Estimates from a network trained on simulations.

At the ML-r2SCAN meta-GGA level, trigonal Sr$_3$Pt$_2$Ag$_2$Zn$_4$ in P$\bar{3}$m1, no. 164 shows a highest plasma frequency of 5.13 eV.